A fitted model's guesses for real and hypothetical materials (not simulated directly)

Task: estimate the ML-r2SCAN result for Sc4Hf3O12 [C2/c].
Answer: shear elastic modulus 80 GPa

Q: What does ML-r2SCAN give for La3Lu2Si3SeO11 [C2/m]?
A: The shear elastic modulus is 58 GPa.